Machine-learning estimates for known or invented materials.

[ML-r²SCAN] Ni3InTe4 (I-42m, #121): interband ε2 at 0.5 eV = 57
[ML-r²SCAN] MgAuMnGa2 (Cmcm, #63): interband ε2 at 0.5 eV = 74
[ML-r²SCAN] VCoRhIr (Pmmm): interband ε2 at 0.5 eV = 57
[ML-r²SCAN] Ag2RhPt (Pmm2, #25): interband ε2 at 0.5 eV = 92
[ML-r²SCAN] Ca6MgTe3Au5 (Cmcm): interband ε2 at 0.5 eV = 20.9
[ML-r²SCAN] In6Al5Sb (Immm): interband ε2 at 0.5 eV = 200
[ML-r²SCAN] Ba2Ca9Mg4In12Si21 (P4/nmm, #129): interband ε2 at 0.5 eV = 26.5
[ML-r²SCAN] Sc3Ga11 (Immm, #71): interband ε2 at 0.5 eV = 108